Q: What does ML-r2SCAN on a learned potential's paths give for titanium interstitial migration in intermetallic MgTi5Zn2 (#166) (path: the easiest)?
A: The E_mig is 0.32 eV.

Q: What does ML-HSE06 on a learned potential's paths give for indium interstitial migration in ordered In0.5Ga1.5O3 (#148) (ion charge: 2, path: the easiest)?
A: The E_mig is 0.96 eV.

Task: estimate the ML-r2SCAN on a learned potential's paths result for Os migration by the interstitial mechanism in PrOs4P12 (Im-3) (path: the easiest).
Answer: E_mig 2.03 eV

Task: estimate the ML-r2SCAN on a learned potential's paths result for V_Sr migration in SrAl2O(BO3)2 (#167) (ion charge: 2, path: the easiest).
Answer: E_mig 3.17 eV

Q: What does ML-r2SCAN+U on a learned potential's paths give for V_Ni migration in nickel titanium oxide Ni3Ti9O20 (#1) (ion charge: 2, path: the easiest)?
A: The E_mig is 1.54 eV.

Task: estimate the ML-r2SCAN on a learned potential's paths result for V_Zr migration in intermetallic ZrTa2Mo (#71) (path: the easiest).
Answer: E_mig 0.91 eV

Q: What does ML-r2SCAN+rVV10 on a learned potential's paths give for barium interstitial migration in Ba5SnGeAs6 (#55) (ion charge: 2, path: the easiest)?
A: The E_mig is 0.67 eV.

Q: What does ML-r2SCAN on a learned potential's paths give for V_Ba migration in barium gallium oxide Ba2GaO3 (#1) (ion charge: 3, path: the easiest)?
A: The E_mig is 1.20 eV.

Task: estimate the ML-HSE06 on a learned potential's paths result for sulfur interstitial migration in zirconium tin sulfide ZrSnS4 (#119) (path: the easiest).
Answer: E_mig 0.73 eV

Q: What does ML-r2SCAN on a learned potential's paths give for palladium interstitial migration in intermetallic FePd3 (#139) (path: the easiest)?
A: The E_mig is 0.22 eV.

Q: What does ML-r2SCAN on a learned potential's paths give for V_Fe migration in yttrium iron nitride YFe7N8 (#8) (ion charge: 3, path: the easiest)?
A: The E_mig is 1.45 eV.

Task: estimate the ML-r2SCAN on a learned potential's paths result for N migration by the interstitial mechanism in Zr2SnN (P63/mmc) (path: the easiest).
Answer: E_mig 1.00 eV

Q: What does ML-r2SCAN on a learned potential's paths give for V_O migration in lanthanum bismuth scandium oxide LaBiScO2 (#63) (path: the easiest)?
A: The E_mig is 0.98 eV.

Task: estimate the ML-r2SCAN on a learned potential's paths result for Zn migration by the vacancy mechanism in Zn2SiO4 (P21/c) (charge: 2, path: the easiest).
Answer: E_mig 0.79 eV

Q: What does ML-r2SCAN+rVV10 on a learned potential's paths give for P migration by the interstitial mechanism in Zn2AlP5 (I-4) (path: the easiest)?
A: The E_mig is 0.80 eV.

Q: What does ML-r2SCAN on a learned potential's paths give for V_Si migration in titanium gallium silicide Ti2GaSi (#123) (path: the easiest)?
A: The E_mig is 1.03 eV.